Formula & Space group & Functional & Result \\
\hline
TiIn56CoSn14Pb7 & No. 166 & ML-r²SCAN & Drude plasma frequency 3.41 eV \\
Mg3NbPt8 & No. 11 & ML-r²SCAN & Drude plasma frequency 3.27 eV \\
Fe2CuGe & No. 139 & ML-r²SCAN, from the Fermi surface & mean free-carrier plasma frequency ω_pl 5.29 eV \\
Ru2PdIr3Sn4 & No. 115 & ML-r²SCAN & Drude plasma frequency 3.80 eV \\
Ca6Ni3PdAu18 & P4/mmm & ML-r²SCAN & Drude plasma frequency 3.91 eV \\
Cu6AgZn3 & No. 11 & ML-r²SCAN & Drude plasma frequency 8.06 eV \\
LaFeGe & P-6m2 & ML-r²SCAN & Drude plasma frequency 1.81 eV \\
IrPdZnIn & No. 216 & ML-r²SCAN & Drude plasma frequency 6.11 eV \\